K₀.₅Ag₀.₅Nb₀.₅Sb₀.₅O₃/KNbO₃ heterojunction grown on SrHfO₃(001) | an ML model of a dielectric-dependent hybrid with spin–orbit coupling (remark: this method failed a lab check) | conduction band step from the first layer to the second layer -0.9 eV
KNbO₃/BaZrO₃ heterojunction grown on PrScO₃(001) | an ML model of a dielectric-dependent hybrid with spin–orbit coupling (remark: this method failed a lab check) | conduction band step from the first layer to the second layer 2.0 eV
β-Al0.75In0.5Ga0.75O3/β-Al1.5In0.25Ga0.25O3 on β-Al0.25In0.25Ga1.5O3(−201) | an ML model of a dielectric-dependent hybrid with spin–orbit coupling (remark: this method failed a lab check) | conduction band step from the first layer to the second layer 0.7 eV
β-AlₓIn₁₋ₓGaO₃ (x = 0.75)/β-Al₁.₂₅In₀.₅Ga₀.₂₅O₃ heterojunction grown on β-Al₁.₂₅In₀.₂₅Ga₀.₅O₃(010) | an ML model of a dielectric-dependent hybrid with spin–orbit coupling (remark: this method failed a lab check) | conduction band step from the first layer to the second layer -0.1 eV
β-Al0.75Sc0.25GaO3/β-Al1.25Ga0.75O3 on β-Al0.75Ga1.25O3(001) | an ML model of a dielectric-dependent hybrid with spin–orbit coupling (remark: this method failed a lab check) | conduction band step from the first layer to the second layer 0.3 eV
CaₓPb₁₋ₓTiO₃ (x = 0.5)/BaₓSr₁₋ₓHfO₃ (x = 0.5) heterojunction grown on Ba₀.₅Pb₀.₅Hf₀.₅Ti₀.₅O₃(001) | an ML model of a dielectric-dependent hybrid with spin–orbit coupling (remark: this method failed a lab check) | conduction band step from the first layer to the second layer 2.0 eV
SrHfO₃/SrZrₓTi₁₋ₓO₃ (x = 0.5) heterojunction grown on La₀.₅Bi₀.₅LuO₃(001) | an ML model of a dielectric-dependent hybrid with spin–orbit coupling (remark: this method failed a lab check) | conduction band step from the first layer to the second layer -1.6 eV
Sr₀.₅Pb₀.₅Zr₀.₂₅Sn₀.₇₅O₃/BaZrₓSn₁₋ₓO₃ (x = 0.5) heterojunction grown on LaInO₃(001) | an ML model of a dielectric-dependent hybrid with spin–orbit coupling (remark: this method failed a lab check) | conduction band step from the first layer to the second layer 1.5 eV
PbZrₓSn₁₋ₓO₃ (x = 0.25)/NaTaₓSb₁₋ₓO₃ (x = 0.5) heterojunction grown on K₀.₅Na₀.₅NbO₃(001) | an ML model of a dielectric-dependent hybrid with spin–orbit coupling (remark: this method failed a lab check) | conduction band step from the first layer to the second layer 0.6 eV
PbHfO₃/Ba₀.₅Sr₀.₅Zr₀.₇₅Sn₀.₂₅O₃ heterojunction grown on SrTiO₃(001) | an ML model of a dielectric-dependent hybrid with spin–orbit coupling (remark: this method failed a lab check) | conduction band step from the first layer to the second layer 1.6 eV
LaScO₃/BaₓPb₁₋ₓZrO₃ (x = 0.5) heterojunction grown on K₀.₅Ag₀.₅TaO₃(001) | an ML model of a dielectric-dependent hybrid with spin–orbit coupling (remark: this method failed a lab check) | conduction band step from the first layer to the second layer -1.6 eV
β-Ga₂O₃/β-(AlₓGa₁₋ₓ)₂O₃ (x = 0.625) heterojunction grown on β-Al₀.₇₅Ga₁.₂₅O₃(2̄01) | an ML model of a dielectric-dependent hybrid with spin–orbit coupling (remark: this method failed a lab check) | conduction band step from the first layer to the second layer 1.1 eV
β-Al₀.₂₅In₀.₅Ga₁.₂₅O₃/β-AlₓIn₁₋ₓGaO₃ (x = 0.5) heterojunction grown on β-Al₀.₅Ga₁.₅O₃(001) | an ML model of a dielectric-dependent hybrid with spin–orbit coupling (remark: this method failed a lab check) | conduction band step from the first layer to the second layer 0.2 eV
β-(AlₓGa₁₋ₓ)₂O₃ (x = 0.25)/β-AlₓIn₁₋ₓGaO₃ (x = 0.5) heterojunction grown on β-Al₁.₂₅Ga₀.₇₅O₃(001) | an ML model of a dielectric-dependent hybrid with spin–orbit coupling (remark: this method failed a lab check) | conduction band step from the first layer to the second layer -0.6 eV
BiAlO₃/AgNbO₃ heterojunction grown on Na₀.₅Ag₀.₅Ta₀.₅Nb₀.₅O₃(001) | an ML model of a dielectric-dependent hybrid with spin–orbit coupling (remark: this method failed a lab check) | conduction band step from the first layer to the second layer -0.3 eV
LaScO₃/Ca₀.₅Pb₀.₅Sn₀.₅Ti₀.₅O₃ heterojunction grown on K₀.₅Na₀.₅Ta₀.₅Nb₀.₅O₃(001) | an ML model of a dielectric-dependent hybrid with spin–orbit coupling (remark: this method failed a lab check) | conduction band step from the first layer to the second layer -1.7 eV
NaNbO₃/KₓNa₁₋ₓTaO₃ (x = 0.5) heterojunction grown on K₀.₅Ag₀.₅Ta₀.₇₅Sb₀.₂₅O₃(001) | an ML model of a dielectric-dependent hybrid with spin–orbit coupling (remark: this method failed a lab check) | conduction band step from the first layer to the second layer 0.5 eV
β-AlₓIn₁₋ₓGaO₃ (x = 0.5)/β-(AlₓGa₁₋ₓ)₂O₃ (x = 0.125) heterojunction grown on β-Al₀.₅In₀.₂₅Ga₁.₂₅O₃(010) | an ML model of a dielectric-dependent hybrid with spin–orbit coupling (remark: this method failed a lab check) | conduction band step from the first layer to the second layer 0.3 eV
LaₓBi₁₋ₓAlO₃ (x = 0.5)/LaAlO₃ heterojunction grown on Ba₀.₅Pb₀.₅Hf₀.₅Ti₀.₅O₃(001) | an ML model of a dielectric-dependent hybrid with spin–orbit coupling (remark: this method failed a lab check) | conduction band step from the first layer to the second layer 1.0 eV
β-Ga2O3/β-AlIn0.25Ga0.75O3 on β-Al0.5Ga1.5O3(−201) | an ML model of a dielectric-dependent hybrid with spin–orbit coupling (remark: this method failed a lab check) | conduction band step from the first layer to the second layer 0.6 eV
Ca₀.₅Pb₀.₅Hf₀.₂₅Sn₀.₇₅O₃/KₓAg₁₋ₓTaO₃ (x = 0.5) heterojunction grown on SrTiO₃(001) | an ML model of a dielectric-dependent hybrid with spin–orbit coupling (remark: this method failed a lab check) | conduction band step from the first layer to the second layer -1.3 eV
SrTiₓGe₁₋ₓO₃ (x = 0.75)/PbHfO₃ heterojunction grown on SrSnO₃(001) | an ML model of a dielectric-dependent hybrid with spin–orbit coupling (remark: this method failed a lab check) | conduction band step from the first layer to the second layer 0.6 eV
KTaO₃/BaₓPb₁₋ₓSnO₃ (x = 0.5) heterojunction grown on AgNbO₃(001) | an ML model of a dielectric-dependent hybrid with spin–orbit coupling (remark: this method failed a lab check) | conduction band step from the first layer to the second layer -0.2 eV
NaₓAg₁₋ₓNbO₃ (x = 0.5)/SrZrₓTi₁₋ₓO₃ (x = 0.25) heterojunction grown on SrTiO₃(001) | an ML model of a dielectric-dependent hybrid with spin–orbit coupling (remark: this method failed a lab check) | conduction band step from the first layer to the second layer 0.5 eV
KTaO₃/CaHfₓTi₁₋ₓO₃ (x = 0.5) heterojunction grown on LaInO₃(001) | an ML model of a dielectric-dependent hybrid with spin–orbit coupling (remark: this method failed a lab check) | conduction band step from the first layer to the second layer 0.8 eV
β-Al₀.₂₅In₀.₂₅Ga₁.₅O₃/β-(InₓGa₁₋ₓ)₂O₃ (x = 0.25) heterojunction grown on β-Al₀.₂₅Ga₁.₇₅O₃(010) | an ML model of a dielectric-dependent hybrid with spin–orbit coupling (remark: this method failed a lab check) | conduction band step from the first layer to the second layer -0.5 eV
BiAl0.75Sc0.25O3/LaAlO3 on Ca0.5Pb0.5Zr0.5Ge0.5O3(001) | an ML model of a dielectric-dependent hybrid with spin–orbit coupling (remark: this method failed a lab check) | conduction band step from the first layer to the second layer 1.6 eV
β-Al₁.₂₅In₀.₅Ga₀.₂₅O₃/β-Al₀.₇₅In₀.₅Ga₀.₇₅O₃ heterojunction grown on β-Al₀.₇₅In₀.₅Ga₀.₇₅O₃(010) | an ML model of a dielectric-dependent hybrid with spin–orbit coupling (remark: this method failed a lab check) | conduction band step from the first layer to the second layer -0.4 eV
SrZrₓSn₁₋ₓO₃ (x = 0.75)/KTaₓSb₁₋ₓO₃ (x = 0.5) heterojunction grown on La₀.₅Y₀.₅ScO₃(001) | an ML model of a dielectric-dependent hybrid with spin–orbit coupling (remark: this method failed a lab check) | conduction band step from the first layer to the second layer -1.4 eV
KTaO₃/LaGaₓIn₁₋ₓO₃ (x = 0.75) heterojunction grown on Y₀.₅Bi₀.₅ScO₃(001) | an ML model of a dielectric-dependent hybrid with spin–orbit coupling (remark: this method failed a lab check) | conduction band step from the first layer to the second layer 1.7 eV
BaTiO3/AgSbO3 on K0.5Na0.5NbO3(001) | an ML model of a dielectric-dependent hybrid with spin–orbit coupling (remark: this method failed a lab check) | conduction band step from the first layer to the second layer -1.9 eV
PbHf0.25Ti0.75O3/SrZr0.25Ti0.75O3 on BiInO3(001) | an ML model of a dielectric-dependent hybrid with spin–orbit coupling (remark: this method failed a lab check) | conduction band step from the first layer to the second layer 0.2 eV